Estimated by a model fitted to DFT

Within ML-predicted r²SCAN+rVV10, cubic HfRu(110) on B1 LiF(100) (remark: this method failed a lab check: work of separation) is found to have a work of separation per unit area of 0.55 J/m2. cubic Ni3Ge(110) on half-Heusler NbFeSb(110) was studied in ML-predicted r²SCAN+rVV10 (remark: this method failed a lab check: work of separation), where its work of separation per unit area equals 4.12 J/m2. cubic Cu3Au(100) on tetragonal ZnGa2S4(100) was studied in ML-predicted r²SCAN+rVV10 (remark: this method failed a lab check: work of separation), where its work of separation per unit area equals 1.54 J/m2. tetragonal TiAl(101) on cubic LaSe(100) was studied in ML-predicted r²SCAN+rVV10, where its work of separation per unit area equals 1.55 J/m2. tetragonal MnGa(001) on hexagonal PdTe(10-10) was studied in ML-predicted r²SCAN+rVV10, where its work of separation per unit area equals 2.34 J/m2. Within ML-predicted r²SCAN+rVV10, fcc Cu(110) on TaN(11-20) (P-6m2) is found to have a work of separation per unit area of 3.12 J/m2. orthorhombic Sr2Sn(001) on orthorhombic perovskite NdScO3(100) was studied in ML-predicted r²SCAN+rVV10, where its work of separation per unit area equals 1.08 J/m2. Within ML-predicted r²SCAN+rVV10, a Pb(111)/V-terminated SrVO3(001) (cubic perovskite type) stack (remark: this method has passed no lab check, and failed one on pairs that react) is found to have an interface separation energy of 0.66 J/m2. Mn5Si3-type Y5Si3(10-10) on tetragonal Mo3B2(110) was studied in ML-predicted r²SCAN+rVV10, where its work of separation per unit area equals 4.42 J/m2. Within ML-predicted r²SCAN+rVV10, face-centered cubic Pt(100) on orthorhombic Bi2TeO6(110) (remark: this method failed a lab check: work of separation) is found to have a work of separation per unit area of 1.92 J/m2. Pnma NiSi(001) on Fm-3m HfN(100) was studied in ML-predicted r²SCAN+rVV10, where its work of separation per unit area equals 2.54 J/m2. hexagonal TaSi2(10-10) on rhombohedral NiS(02-21) was studied in ML-predicted r²SCAN+rVV10, where its work of separation per unit area equals 3.06 J/m2. hexagonal Ta2AlC(0001) on rhombohedral MgPSe3(0001) was studied in ML-predicted r²SCAN+rVV10 (remark: this method failed a lab check: work of separation), where its work of separation per unit area equals 3.12 J/m2. Within ML-predicted r²SCAN+rVV10, cubic PdCu3(100) on rhombohedral ZnTiO3(0001) (remark: this method failed a lab check: work of separation) is found to have a work of separation per unit area of 1.42 J/m2. Cu3Au(111) on SnO2(101) (rutile structure) was studied in ML-predicted r²SCAN+rVV10 (remark: this method failed a lab check: a work of adhesion's change between two substrates), where its interface separation energy equals 1.82 J/m2. Within ML-predicted r²SCAN+rVV10, tetragonal Pd4Se(100) on rhombohedral CaPdF6(01-12) (remark: this method failed a lab check: work of separation) is found to have a work of separation per unit area of 1.19 J/m2. Fm-3m PtIn2(111) on P21/m ZrSe3(001) was studied in ML-predicted r²SCAN+rVV10 (remark: this method failed a lab check: work of separation), where its work of separation per unit area equals 0.75 J/m2. hexagonal close-packed Os(0001) on CuAu-I-type MnPt(110) was studied in ML-predicted r²SCAN+rVV10, where its work of separation per unit area equals 4.56 J/m2. Within ML-predicted r²SCAN+rVV10, CrB-type TaB(001) on orthorhombic Ca2Si(100) (remark: this method failed a lab check: work of separation) is found to have a work of separation per unit area of 2.11 J/m2. orthorhombic Ir2Si(001) on rhombohedral RbTmS2(10-11) was studied in ML-predicted r²SCAN+rVV10 (remark: this method failed a lab check: work of separation), where its work of separation per unit area equals 1.04 J/m2. CuZn(110) on HfN(110) (rock salt structure) was studied in ML-predicted r²SCAN+rVV10 (remark: this method has passed no lab check, and failed one on pairs that react), where its interface separation energy equals 2.76 J/m2. Within ML-predicted r²SCAN+rVV10, I41md NbAs(001) on Fd-3m Bi2Ir2O7(100) is found to have a work of separation per unit area of 3.44 J/m2. Within ML-predicted r²SCAN+rVV10, Pnma PdSi(101) on P63/mmc Co(0001) is found to have a work of separation per unit area of 3.47 J/m2. Within ML-predicted r²SCAN+rVV10, orthorhombic PtGe2(110) on trigonal ZrTe2(0001) is found to have a work of separation per unit area of 0.38 J/m2. hexagonal SrAg5(10-10) on rhombohedral NaScO2(10-11) was studied in ML-predicted r²SCAN+rVV10 (remark: this method failed a lab check: work of separation), where its work of separation per unit area equals 1.05 J/m2. Within ML-predicted r²SCAN+rVV10, orthorhombic CaAg(001) on rhombohedral SnSb2Te4(0001) (remark: this method failed a lab check: work of separation) is found to have a work of separation per unit area of 1.56 J/m2. Fm-3m Co(110) on P6/mmm CoSn(20-21) was studied in ML-predicted r²SCAN+rVV10, where its work of separation per unit area equals 3.13 J/m2. Within ML-predicted r²SCAN+rVV10, F-43m CdSe(110) on Pnma ThSe2(101) is found to have a work of separation per unit area of 0.59 J/m2. orthorhombic perovskite BaTiO3(010) on trigonal Si3N4(10-10) was studied in ML-predicted r²SCAN+rVV10, where its work of separation per unit area equals 2.46 J/m2. P-6m2 WC(11-20) on R-3 CaMgC2O6(21-34) was studied in ML-predicted r²SCAN+rVV10 (remark: this method failed a lab check: work of separation), where its work of separation per unit area equals 1.2 J/m2. P63/mmc WB2(0001) on Pm-3m ScAl3(111) was studied in ML-predicted r²SCAN+rVV10, where its work of separation per unit area equals 4.76 J/m2. orthorhombic NiSi(011) on rhombohedral ScAlCO(01-12) was studied in ML-predicted r²SCAN+rVV10 (remark: this method failed a lab check: work of separation), where its work of separation per unit area equals 1.73 J/m2.